crystal  functional  remark  unrelaxed work of separation [J/m²]
interface between crystalline Ta$_{3}$ZrC$_{4}$ and Al$_{2}$O$_{3}$, with 7 O/nm² at the interface  ML-r²SCAN  a learned potential made the glass  1.68